## Pb2OsO4 in P42/mbc, Os on Pb's site, in the growth that favours it most
ML-r²SCAN with HSE06 band edges results
remark: further charges may be stable
formation energy with Fermi level in mid gap: 2.77 eV

## B₆Sb in R3̄m, No. 166, H in an interstitial position
an ML model of the study of a defect (r²SCAN+rVV10, against HSE06's band edges) results
remark: further charges may be stable
defect's formation energy in mid-gap, under the growth that favours it: 2.00 eV